Estimates, from a fitted model

Columns: ML-estimated band gap energy [eV]; ML-estimated static dielectric constant
Zn3Ag2Se4, 1.8 10
CeSc0.92Fe0.08O3, 3.0 24
Rb0.06Cs0.94SmCdSe3, 2.5 12
Zr2Bi2S7, 1.3 39
Sn1.01In0.01Ga0.0094Al0.0006Te, 0.25 150
tetragonal VOBr3 (P-421m, No. 113), 1.7 5.8
Sb2Se2.95S0.05, 1.2 80
CuCa2O2F2, 2.2 11